Estimated by a model fitted to DFT

At the ML-r²SCAN+rVV10 level, the Ba (110)/B-terminated aluminium diboride-structured AlB$_2$ (0001) interface (remark: this method has passed no lab check, and failed one on pairs that react) shows a work of separation of 2.5 J/m^2.
According to ML-r²SCAN+rVV10, a PdGa (111) (P2$_1$3)/HfTe$_2$ (0001) (P$\bar{3}$m1) junction has a work of separation of 1.1 J/m^2.
At the ML-r²SCAN+rVV10 level, tetragonal Pt2Si(112) on a cubic Rb2PtCl6(110) substrate (remark: this method failed a lab check: work of separation) shows a work of separation of 0.5 J/m^2.
According to ML-r²SCAN+rVV10, a Sn (100) (I4$_1$/amd)/Ru (10$\bar{1}$0) (P6$_3$/mmc) junction has a work of separation of 3.5 J/m^2.
According to ML-r²SCAN+rVV10, Cc Cu2SnS3(010) on Fm-3m K2Pt(110) has a work of separation of 1.2 J/m^2.
At the ML-r²SCAN+rVV10 level, a SrBiO$_3$ (011) (P2$_1$/c)/SrCO$_3$ (001) (Pnma) junction shows a work of separation of 1.1 J/m^2.
At the ML-r²SCAN+rVV10 level, a PdCoO$_2$ (0001) (R$\bar{3}$m)/MgNb$_2$O$_6$ (010) (Pbcn) junction (remark: this method failed a lab check: work of separation) shows a work of separation of 2.1 J/m^2.
At the ML-r²SCAN+rVV10 level, a Cu (111) (Fm$\bar{3}$m)/Pb (111) (Fm$\bar{3}$m) junction shows a work of separation of 1.9 J/m^2.
According to ML-r²SCAN+rVV10, a MnPt (101) (P4/mmm)/LaSn$_3$ (100) (Pm$\bar{3}$m) junction has a work of separation of 2.4 J/m^2.
At the ML-r²SCAN+rVV10 level, a CuAlTe$_2$ (103) (I$\bar{4}$2d)/BaMg$_2$Sb$_2$ (10$\bar{1}$1) (P$\bar{3}$m1) junction shows a work of separation of 0.5 J/m^2.
According to ML-r²SCAN+rVV10, a Tb (0001) (P6$_3$/mmc)/WSi$_2$ (001) (I4/mmm) junction has a work of separation of 3.7 J/m^2.
At the ML-r²SCAN+rVV10 level, a SrPd$_5$ (0001) (P6/mmm)/Rh (111) (Fm$\bar{3}$m) junction shows a work of separation of 4 J/m^2.